{"formula": "cubic germanium(110)/trigonal lanthanum oxide (0001) stack", "xc": "ML-r²SCAN+rVV10", "interface dipole [eV]": 1.6}
{"formula": "cubic lithium sulfide (111)/trigonal lanthanum oxide (0001) stack, lattice match 3", "xc": "ML-r²SCAN+rVV10", "interface dipole [eV]": -0.3}
{"formula": "P42/mnm MgF2(100) on Pmc21 AlGaN2(110) [wurtzite (10-10)], fit 2", "xc": "ML-r²SCAN+rVV10", "interface dipole [eV]": 0.6}
{"formula": "delafossite PtCoO2(0001)/cubic cobalt(II) oxide (100) stack", "xc": "ML-r²SCAN+rVV10", "interface dipole [eV]": 1.6}